Machine-learning estimates for real and hypothetical materials

sodium rhodium fluoride Na₃RhF₇ in Cm, #8 / ML-PBEsol+U / largest ωLO among the polar modes: 637 cm-1
AlGeS₃ in P2₁/m, #11 / ML-r2SCAN+rVV10 / ε″ (interband, 5 eV): 9.9